Machine-learning estimates, not calculations

Within estimated HSE06, the Nb interstitial [+3] in ZnTe (zinc-blende) is found to have a kinetic barrier to long-range diffusion of 1.53 eV.

Hf migration by the interstitial mechanism in SiC [F-43m] (3C, charge 0) was studied in ML-predicted r2SCAN, where its migration energy equals 1.65 eV.

Within ML-predicted HSE06, the Hf_Ga-N_Ga pair in wurtzite GaN (remark: shallow levels aren't counted) is found to have a ε(0/-1) above the valence band maximum of 3.15 eV.

Within ML-estimated HSE06, a Si_O substitution beside Ba at a Hf site in monoclinic HfO2 is found to have a binding energy (positive if they attract) (between neutral defects) of 5.2 eV.

A complex of Se substituting for Si and interstitial Cr in silicon was studied in ML-predicted HSE06 (remark: shallow levels aren't counted), where its E(+1/0) − E_VBM equals 1.03 eV.

The Nb-on-Ga substitution and the Cl-on-As substitution on neighbouring sites in zinc-blende GaAs [F-43m] was studied in ML-estimated HSE06 (remark: shallow levels aren't counted), where its transition level above valence band (+2/+1) equals 0.91 eV.

Within ML-predicted HSE06, Na on Zr's site next to Y on Hf's site in Hf0.5Zr0.5O2 in hafnia's polar orthorhombic form, with Hf and Zr in alternate (001) planes (remark: shallow levels aren't counted) is found to have a +2/+1 thermodynamic level (from VBM) of 0.41 eV.

The As_O-As_Zn pair in wurtzite ZnO was studied in estimated HSE06 (remark: shallow levels aren't counted), where its position of the +2/+1 level above the VBM equals 1.83 eV.

Interstitial Be next to interstitial Co in 2H-MoS2 [P63/mmc] was studied in ML-predicted HSE06, where its binding energy (positive if they attract) (Fermi level at mid-gap) equals -0.24 eV.

The Ag_La-Li_La pair in hexagonal La2O3 was studied in ML-estimated HSE06 (remark: shallow levels aren't counted), where its -2/-4 level relative to the VBM equals 1.71 eV.

I_O–V_O pair, q = +3 in α-Al2O3 was studied in ML-estimated r2SCAN, where its energy barrier for diffusion (excluding formation) equals 2.95 eV.

Within ML-estimated hybrid DFT (HSE06), vanadium (V, which isn't a vacancy) on Ge's site next to interstitial C in diamond-cubic Ge [Fd-3m] (remark: shallow levels aren't counted) is found to have a trap level Et − Ev (+/0) of 0.18 eV.

A complex of Ba at a Zr site and Nb at a Zr site in monoclinic ZrO2 [P21/c] was studied in estimated HSE06 (remark: shallow levels aren't counted), where its transition level for -2/-3 relative to the VBM equals 4.86 eV.

Within ML-r2SCAN, Br migration by the vacancy mechanism in Al [Fm-3m] (fcc, on Al's site, paired with a vacancy of Al) is found to have an activation energy for migration of 0.95 eV.

Mn substituting Al and migrating via a Al vacancy in the +1 charge state in wurtzite AlN was studied in ML-predicted HSE06, where its migration barrier equals 3.05 eV.

A complex of gallium at a silicon site and substitutional iodine on the oxygen sublattice in α-quartz SiO2 was studied in ML-HSE06, where its binding energy (positive if they attract) (Ga_Si(-1) + I_O(+1) → Ga_Si–I_O(0)) equals 1.98 eV.

Within estimated HSE06, a nearest-neighbor pair of a sodium atom at an interstitial site and substitutional zirconium on the silicon sublattice in β-Si3N4 [P63/m] (remark: shallow levels aren't counted) is found to have a transition level above valence band (-1/-3) of 5.7 eV.

Migration of interstitial Pt in InP [F-43m] (zinc-blende, charge +2) was studied in ML-predicted HSE06, where its migration energy equals 1.17 eV.

Within ML-predicted HSE06, a Be atom occupying a Ga site next to an extra, interstitial Mn atom in β-Ga2O3 is found to have a binding energy for all-neutral constituents of 3.45 eV.

Within estimated HSE06, a vacancy on the In sublattice directly beside As occupying one O site in bixbyite In2O3 [Ia-3] is found to have a pair binding energy for a Fermi level at the host's own trapped hole's level of 4.79 eV.

Within surrogate HSE06, the S_As-Li_i complex in In0.5Ga0.5As, with In and Ga in alternate (001) planes (the real alloy is mostly random) is found to have a binding energy of the 0 complex of -0.31 eV.

Within ML-estimated HSE06, Ca on the B site paired with a B vacancy in charge state -4 in cubic BN is found to have an activation energy for migration of 3.53 eV.

Within surrogate HSE06, N at a C site next to O at a C site in diamond is found to have an equilibrium binding energy at the valence band's top of 0.1 eV.

Within surrogate HSE06, a single Ca atom replacing Ga directly beside the O-on-In substitution in crystalline InGaZnO4, with Ga and Zn ordered in rows is found to have a binding energy in the neutral charge state of 2.54 eV.

Within ML-predicted r2SCAN, mobile interstitial Pd with charge 0 in BeO [P63mc] (wurtzite) is found to have a kinetic barrier to long-range diffusion of 0.72 eV.

Nb on Ti's site next to Sc on Ti's site in anatase (TiO2) was studied in estimated HSE06 (remark: shallow levels aren't counted), where its position of the +1/0 level above the VBM equals 0.75 eV.

Within estimated HSE06, Sc on Si's site next to interstitial K in hafnon, HfSiO4 is found to have a reaction energy gain for Sc_Si(0) + K_i(+1) → Sc_Si–K_i(+1) of 0.46 eV.

A nearest-neighbor pair of Ta at a La site and Nb on the La site in rhombohedral LaAlO3 was studied in surrogate HSE06 (remark: shallow levels aren't counted), where its position of the 0/-1 level above the VBM equals 4.86 eV.

The first-neighbour pair formed by Sc at a site normally held by Ge and Ag on the Ge sublattice in alpha-quartz GeO2 was studied in ML-predicted HSE06, where its binding energy (positive if they attract) (Fermi level at the conduction band's bottom) equals -1.71 eV.

Zr migration by the interstitial mechanism in GaSb [F-43m] (zinc-blende, charge +1) was studied in ML-estimated HSE06, where its diffusion barrier equals 1.75 eV.